# Machine-learning estimates for possibly hypothetical materials (not first-principles results)

Li2MgO4Pb (I-4m2), (100) slab by ML-r2SCAN → ionization potential (IP) 5.82 eV
AlC3NSi3 (R3m), (01-12) slab by ML-r²SCAN+rVV10 → ionization potential (IP) 5.11 eV
CaBi2Te4 (R-3m), (10-14) surface by ML-r²SCAN+rVV10 → ionization potential (IP) 4.98 eV
GeMn26O27 (Fm-3m), (110) slab by ML-r²SCAN+rVV10 → ionization potential (IP) 3.85 eV